ML estimates:

ML-r2SCAN+U run on monoclinic TiS₂O₆ (space group C2/m) finished: V/N = 14 Å³ per atom